Machine-learning estimates, not calculations

Crystal	Symmetry	Case	Functional	Remark	Result
C	Fd-3m	Be migration by the interstitial mechanism, diamond-cubic, charge +2	ML-HSE06	-	migration barrier 1.39 eV
Al2O3	C2/m	Mn migration by the interstitial mechanism, θ-phase, charge +1	ML-estimated r2SCAN	-	migration barrier 0.37 eV
monoclinic ZrO2	P21/c	B on Zr's site next to Ga on Zr's site	surrogate HSE06	-	pair binding energy for B_{Zr}⁺ + Ga_{Zr}⁰ → (B_{Zr}–Ga_{Zr})⁺ (energy released on pairing) 1.36 eV
alpha-quartz SiO2	P3221	Cu on Si's site next to Hf on Si's site	surrogate HSE06	-	pair binding energy for neutral defects (energy released on pairing) 0.79 eV
ZrHfO4	Pc	Co_{i}–C_{O} pair, ordered alloy phase	ML-predicted HSE06	shallow levels aren't counted	donor level (+/0) above E_v 3.05 eV
InGaZnO4	P2/m	Mg on Ga's site next to interstitial H, an ordered alloy	surrogate HSE06	-	pair binding energy for E_F at the VBM (energy released on pairing) 0.23 eV
diamond cubic Si	-	interstitial vanadium atom next to a substitutional magnesium impurity	estimated HSE06	shallow levels aren't counted	donor level (+/0) above E_v 0.48 eV
monoclinic HfO2	-	V_{Hf}–Ba_{Hf} pair	estimated HSE06	-	pair binding energy for neutral defects (energy released on pairing) 2.66 eV
4H-SiC	-	migration of the manganese interstitial, q=+2	ML-predicted r2SCAN	-	migration barrier 2.85 eV
wurtzite ZnO	P63mc	As on O's site next to Sn on Zn's site	ML-HSE06	-	pair binding energy for As_{O}⁰ + Sn_{Zn}²⁺ → (As_{O}–Sn_{Zn})²⁺ (energy released on pairing) 0.49 eV
Ge-I	-	Te_{Ge}–N_{Ge} pair	ML-estimated HSE06	-	pair binding energy for E_F at midgap (energy released on pairing) 1.76 eV
hafnon (HfSiO4)	-	Hf_{i}–As_{Hf} pair	ML-estimated HSE06	-	pair binding energy for As_{Hf}⁻ + Hf_{i}³⁺ → (As_{Hf}–Hf_{i})²⁺ (energy released on pairing) 3.78 eV
bixbyite In2O3	Ia-3	Nb on In's site next to interstitial K	surrogate HSE06	-	pair binding energy for Fermi level at the host's own trapped hole's level (energy released on pairing) -0.59 eV
Y3Al5O12	Ia-3d	C migration by the interstitial mechanism, garnet, charge +4	estimated r2SCAN	-	migration barrier 1.56 eV
monoclinic Ga2O3	-	Sc_{Ga}–N_{O} pair	estimated HSE06	-	pair binding energy for N_{O}⁰ + Sc_{Ga}⁰ → (N_{O}–Sc_{Ga})⁰ (energy released on pairing) -0.35 eV
β-Si3N4	P63/m	Zn on Si's site next to interstitial H	surrogate HSE06	-	pair binding energy for E_F at midgap (energy released on pairing) 2.06 eV